{"formula": "Sc6Pd5In", "sg": "Immm", "xc": "ML-DFT-r2SCAN", "interband ε2 at 0.5 eV": 76}
{"formula": "La3Mg7Pd4", "sg": "C2/m", "xc": "ML-DFT-r2SCAN", "interband ε2 at 0.5 eV": 98}
{"formula": "ScRhAl2", "sg": "Pnma", "xc": "ML-DFT-r2SCAN", "interband ε2 at 0.5 eV": 48}
{"formula": "Cu8Au", "sg": "I4/mmm", "xc": "ML-DFT-r2SCAN", "interband ε2 at 0.5 eV": 40.0}
{"formula": "Mn6Nb12Ga6Sn6Au", "sg": "P1", "xc": "ML-DFT-r2SCAN", "interband ε2 at 0.5 eV": 52}
{"formula": "WRh5Ir4", "sg": "P1", "xc": "ML-DFT-r2SCAN", "interband ε2 at 0.5 eV": 232}
{"formula": "TiIr4Bi6", "sg": "I-42m", "xc": "ML-DFT-r2SCAN", "interband ε2 at 0.5 eV": 33.7}
{"formula": "PrRh2P2", "sg": "P4/nmm", "xc": "ML-DFT-r2SCAN", "interband ε2 at 0.5 eV": 42.1}
{"formula": "In6Bi3Ir2Pt", "sg": "P6/mmm", "xc": "ML-DFT-r2SCAN", "interband ε2 at 0.5 eV": 65}
{"formula": "Cu4MgGa", "sg": "C2/m", "xc": "ML-DFT-r2SCAN", "interband ε2 at 0.5 eV": 62}
{"formula": "BaNi2Al2", "sg": "I4/mmm", "xc": "ML-DFT-r2SCAN", "interband ε2 at 0.5 eV": 53}
{"formula": "PrZr2CuSi2Sb4", "sg": "P4/nmm", "xc": "ML-DFT-r2SCAN", "interband ε2 at 0.5 eV": 37.5}
{"formula": "Sr3PtIn3", "sg": "P63/mmc", "xc": "ML-DFT-r2SCAN", "interband ε2 at 0.5 eV": 54}
{"formula": "Sr3Mn7Ga4", "sg": "C2/m", "xc": "ML-DFT-r2SCAN", "interband ε2 at 0.5 eV": 49}
{"formula": "Ag2Ni3Al", "sg": "P63/mmc", "xc": "ML-DFT-r2SCAN", "interband ε2 at 0.5 eV": 85}
{"formula": "Zr2TiCo2In3", "sg": "Amm2", "xc": "ML-DFT-r2SCAN", "interband ε2 at 0.5 eV": 41.7}